At the ML-DFT (r2SCAN) level, LaBi2O4Cl (space group P4/mmm) shows a total (electronic + ionic) dielectric constant of 33.2.

According to ML-HSEsol, CdAl2Te4 (space group I-4) has a total (electronic + ionic) dielectric constant of 9.4.

At the ML-r2SCAN and r2SCAN+rVV10 level, Ba11InSb9 (space group Iba2) shows a total (electronic + ionic) dielectric constant of 19.8.

At the ML-r2SCAN+rVV10 level, MoO3·H2O (space group P1) shows a total (electronic + ionic) dielectric constant of 9.4.

At the ML-r2SCAN+rVV10 and HSE06 level, Cd2Zn3I8 (space group C222) shows a total (electronic + ionic) dielectric constant of 7.2.

At the ML-DFT (r2SCAN) level, Au2AlN3 (space group Imm2) shows a total (electronic + ionic) dielectric constant of 12.2.

According to ML-DFT (r2SCAN), Cs2SrSi2WN6 (space group P1) has a total (electronic + ionic) dielectric constant of 11.7.

At the ML-r2SCAN+U and HSE06 level, Mg2SiO4 (space group Pnma) shows a total (electronic + ionic) dielectric constant of 6.9.

At the ML-r2SCAN and HSE06 level, Na5Gd4Si4O16F (space group I-4) shows a total (electronic + ionic) dielectric constant of 12.4.

At the ML-DFT (r2SCAN) level, Ra2Ag2TeSeF2 (space group P4mm) shows a total (electronic + ionic) dielectric constant of 13.9.

At the ML-DFT (r2SCAN) level, La3Sb2S2O12F3 (space group Cm) shows a total (electronic + ionic) dielectric constant of 15.3.

According to ML-hybrid DFT (HSE06), LiAgTiO3 (space group C2/m) has a total (electronic + ionic) dielectric constant of 25.4.

According to ML-DFT (r2SCAN), NaCd2Zn2P3 (space group R-3m) has a total (electronic + ionic) dielectric constant of 24.5.

According to ML-r2SCAN and HSE06, Sc4Zr3O12 (space group P-1) has a total (electronic + ionic) dielectric constant of 24.6.

According to ML-r2SCAN+U and HSE06, gadolinium ferrite (space group Pnma) has a total (electronic + ionic) dielectric constant of 25.3.

At the ML-hybrid DFT (HSE06) level, Cs3Tl6BiTe2Se12 (space group Pnma) shows a total (electronic + ionic) dielectric constant of 22.0.